# Neural-network predictions for materials that may not exist (not calculations)

Q: What does ML-r2SCAN meta-GGA give for EuYGe [Pca2₁, orthorhombic]?
A: The modulus of elasticity in tension is 71 GPa.